Estimated by a model fitted to DFT

We ran surrogate r2SCAN+rVV10 on Fm-3m ZrB12(110) on P63/mmc Ti3SiC2(0001) and found that its work of separation is 5.44 J/m².
When TeO₂(101) [P4₁2₁2]/GaBO₃(101̄1) [R3̄c] is calculated with surrogate r2SCAN+rVV10, the work of separation is 0.76 J/m².
When W₅Si₃(110) [I4/mcm]/CaTe(100) [Fm3̄m] is calculated with surrogate r2SCAN+rVV10 (remark: this method failed a lab check: work of separation), the work of separation is 1.3 J/m².
We ran surrogate r2SCAN+rVV10 on CuAu(101) on an OsO₂(101) (rutile structure) substrate (remark: this method has passed no lab check, and failed one on pairs that react) and found that its work of separation is 1.62 J/m².
We ran surrogate r2SCAN+rVV10 on Ir₂Si(001) [Pnma]/NbPd₃(001) [I4/mmm] and found that its work of separation is 4.6 J/m².
When HfRu(110) [Pm3̄m]/Pt(110) [Fm3̄m] is calculated with surrogate r2SCAN+rVV10, the work of separation is 5.16 J/m².
When LaPt₂(110) [Fd3̄m]/Nb₂GaC(101̄0) [P6₃/mmc] is calculated with surrogate r2SCAN+rVV10, the work of separation is 2.31 J/m².
When AlTi₄N₃(0001) [P6₃/mmc]/YbHg(110) [Pm3̄m] is calculated with surrogate r2SCAN+rVV10, the work of separation is 2.87 J/m².